GaSbS4 in R32, #155; ML-r2SCAN+rVV10, averaged at 300 K; average hole effective mass 1.88 m_e
Rb4CaMg2AuF13 in Pc, #7; ML-r²SCAN; hole effective mass 14.7 m_e
CsGa14H34N7 in Pbcm; ML-r2SCAN+rVV10; hole effective mass 3.3 m_e
Sr2RuH6 in Fm-3m, #225; ML-r²SCAN; hole effective mass 21.7 m_e
Rb2ReCl6 in Fm-3m, #225; ML-r2SCAN+rVV10; hole effective mass 2.66 m_e
Ba2GaGeAs in P21/m; ML-r2SCAN+rVV10; hole effective mass 0.264 m_e
CuAsO4 in I41md; ML-r²SCAN; hole effective mass 1.78 m_e
Sr4BiNTe in P4/nmm; ML-r2SCAN+rVV10; hole effective mass 0.50 m_e